A fitted model's guesses (not first-principles results).

ML-DFT-r2SCAN gives LiHf₂Ca₄ in #10 an elastic constant C66 of 16.7 GPa.